Estimates for ideal, clean interfaces

{"formula": "hexagonal Ti2GaC(0001)/hexagonal Ti5Si3(10-10)", "xc": "surrogate r²SCAN+rVV10", "W_sep [J m-2]": 4.5}
{"formula": "cubic CoSi(100)/tetragonal HfH2(112)", "xc": "surrogate r²SCAN+rVV10", "W_sep [J m-2]": 2.8}
{"formula": "rhombohedral PrAlO3(01-12)/cubic Si(110)", "xc": "surrogate r²SCAN+rVV10", "W_sep [J m-2]": 1.7}
{"formula": "hexagonal TaSi2(10-11)/hexagonal Sm(0001)", "xc": "surrogate r²SCAN+rVV10", "W_sep [J m-2]": 3}
{"formula": "Im-3m W(110) on Pnma LaGaO3(100)", "xc": "surrogate r²SCAN+rVV10", "remark": "this method failed a lab check: work of separation", "W_sep [J m-2]": 2.4}
{"formula": "In(101) on Ga2O3(11−20) (corundum structure)", "xc": "surrogate r²SCAN+rVV10", "remark": "this method failed a lab check: a work of adhesion's change between two substrates", "W_sep [J m-2]": 0.8}
{"formula": "tetragonal Bi2O2Te(101)/trigonal AgScSe2(0001)", "xc": "surrogate r²SCAN+rVV10", "W_sep [J m-2]": 1.1}
{"formula": "orthorhombic ScGe(010)/orthorhombic YGe3(010)", "xc": "surrogate r²SCAN+rVV10", "W_sep [J m-2]": 2.6}
{"formula": "orthorhombic BiTi8O7(010)/bcc Ta(110)", "xc": "surrogate r²SCAN+rVV10", "W_sep [J m-2]": 2.8}
{"formula": "tetragonal Ba2PbO4(112)/rock-salt LiI(111)", "xc": "surrogate r²SCAN+rVV10", "W_sep [J m-2]": 0.9}
{"formula": "hexagonal GaS(0001)/rhombohedral CaCO3(21-34)", "xc": "surrogate r²SCAN+rVV10", "W_sep [J m-2]": 0.2}
{"formula": "TiSi2(010) (Cmcm)/antifluorite Ir2P(110)", "xc": "surrogate r²SCAN+rVV10", "W_sep [J m-2]": 3.9}
{"formula": "Fm-3m HoTe(100) on I41/a BaMoO4(001)", "xc": "surrogate r²SCAN+rVV10", "remark": "this method failed a lab check: work of separation", "W_sep [J m-2]": 0.8}
{"formula": "cubic HfW2(111)/rhombohedral Bi(01-12)", "xc": "surrogate r²SCAN+rVV10", "W_sep [J m-2]": 3.1}
{"formula": "tetragonal Bi2O2Se(103)/tetragonal AlInAs2(112) [zincblende (110)]", "xc": "surrogate r²SCAN+rVV10", "W_sep [J m-2]": 1.2}
{"formula": "monoclinic TiO(20-1)/fcc Rh(110)", "xc": "surrogate r²SCAN+rVV10", "W_sep [J m-2]": 4.1}
{"formula": "cubic CoAl(110)/trigonal TiTe2(0001)", "xc": "surrogate r²SCAN+rVV10", "W_sep [J m-2]": 1.1}
{"formula": "C15 YNi2(100)/tetragonal TaP(001)", "xc": "surrogate r²SCAN+rVV10", "W_sep [J m-2]": 4}
{"formula": "D022 NbGa3(001)/monoclinic TiO(201)", "xc": "surrogate r²SCAN+rVV10", "W_sep [J m-2]": 2.3}
{"formula": "Pm-3m LuMg(110) on Pm-3m NbIr3(100)", "xc": "surrogate r²SCAN+rVV10", "W_sep [J m-2]": 4.8}
{"formula": "Pnnm FeSe2(001) on R-3m AgScO2(0001)", "xc": "surrogate r²SCAN+rVV10", "W_sep [J m-2]": 1.2}
{"formula": "Pbcn V2C(110) on Ia-3 Lu2O3(110)", "xc": "surrogate r²SCAN+rVV10", "remark": "this method failed a lab check: work of separation", "W_sep [J m-2]": 2.9}
{"formula": "P63/mmc Co(0001) on Fm-3m DyH2(111)", "xc": "surrogate r²SCAN+rVV10", "W_sep [J m-2]": 2.4}
{"formula": "orthorhombic Ag2BaSnS4(010)/trigonal CaSb2O6(10-11)", "xc": "surrogate r²SCAN+rVV10", "W_sep [J m-2]": 0.6}
{"formula": "hexagonal Ru(10-10)/L21 Co2FeAl(111)", "xc": "surrogate r²SCAN+rVV10", "W_sep [J m-2]": 4.8}
{"formula": "rhombohedral AlF3(10-14)/orthorhombic Ag2SeO4(011)", "xc": "surrogate r²SCAN+rVV10", "W_sep [J m-2]": 0.8}
{"formula": "Pm-3m Ti3InN(100) on P42/mnm ZnF2(100)", "xc": "surrogate r²SCAN+rVV10", "remark": "this method failed a lab check: work of separation", "W_sep [J m-2]": 1.7}
{"formula": "R-3m BaTiF6(10-10) on Fm-3m SrO(100)", "xc": "surrogate r²SCAN+rVV10", "W_sep [J m-2]": 0.4}
{"formula": "MAX-phase Ti2GaN(0001)/rhombohedral Ca2AsI(0001)", "xc": "surrogate r²SCAN+rVV10", "remark": "this method failed a lab check: work of separation", "W_sep [J m-2]": 0.9}
{"formula": "hexagonal Cr2AlC(0001)/cubic YP(100)", "xc": "surrogate r²SCAN+rVV10", "W_sep [J m-2]": 2.8}
{"formula": "Fd-3m LaRh2(111) on P63/mmc Ru(10-11)", "xc": "surrogate r²SCAN+rVV10", "W_sep [J m-2]": 3.7}
{"formula": "β′-NbRu(111)/rhombohedral KHoS2(10-14)", "xc": "surrogate r²SCAN+rVV10", "remark": "this method failed a lab check: work of separation", "W_sep [J m-2]": 1.9}